Estimated by a model fitted to DFT

## molybdenum(111) on a tantalum monoboride (010) substrate
ML-predicted r²SCAN+rVV10 results
work of separation (WoS): 5.44 J/m2

## gold(111) on a trimolybdenum silicide (100) substrate
ML-predicted r²SCAN+rVV10 results
work of separation (WoS): 3.04 J/m2

## Ti2GaC(0001) on a lead selenide (100) substrate
ML-predicted r²SCAN+rVV10 results
remark: this method failed a lab check: work of separation
work of separation (WoS): 3.15 J/m2

## SRO(010) on a protactinium(110) substrate
ML-predicted r²SCAN+rVV10 results
work of separation (WoS): 6.28 J/m2

## hafnium(10-10) on a RbTbS2(10-11) substrate
ML-predicted r²SCAN+rVV10 results
remark: this method failed a lab check: work of separation
work of separation (WoS): 1.6 J/m2

## tantalum diboride (0001) on a lanthanum hexaboride (111) substrate
ML-predicted r²SCAN+rVV10 results
work of separation (WoS): 4.46 J/m2

## C2/m Nb6C5(110) on Pmmn Cu3Al(021)
ML-predicted r²SCAN+rVV10 results
work of separation (WoS): 3.22 J/m2

## molybdenum monoboride (001) on a chromium monoboride (111) substrate
ML-predicted r²SCAN+rVV10 results
work of separation (WoS): 4.79 J/m2

## FeAl3Si2(001) on an iron trigallide (101) substrate
ML-predicted r²SCAN+rVV10 results
remark: this method failed a lab check: work of separation
work of separation (WoS): 2.76 J/m2

## rhodium(001)/tantalum pentoxide (110)
ML-predicted r²SCAN+rVV10 results
remark: this method failed a lab check: a work of adhesion's change between two substrates
interfacial cleavage energy: 1.52 J/m2

## LaPb3(111) on a lithium chloride (100) substrate
ML-predicted r²SCAN+rVV10 results
remark: this method failed a lab check: work of separation
work of separation (WoS): 0.36 J/m2

## cubic gallium nitride (110) on a disilicon dinitride oxide (010) substrate
ML-predicted r²SCAN+rVV10 results
work of separation (WoS): 1.74 J/m2

## I-42d CuAlS2(101) on Fm-3m Be2C(111)
ML-predicted r²SCAN+rVV10 results
work of separation (WoS): 0.75 J/m2

## Im-3m Na(110) on P-4m2 AlInAs2(112) [zincblende (110)]
ML-predicted r²SCAN+rVV10 results
remark: this method failed a lab check: work of separation
work of separation (WoS): 1.02 J/m2

## copper dialuminide (211) on a BaNb7O9(001) substrate
ML-predicted r²SCAN+rVV10 results
work of separation (WoS): 1.29 J/m2

## Cmcm ScGe(111) on P6/mmm ScB2(10-11)
ML-predicted r²SCAN+rVV10 results
work of separation (WoS): 2.68 J/m2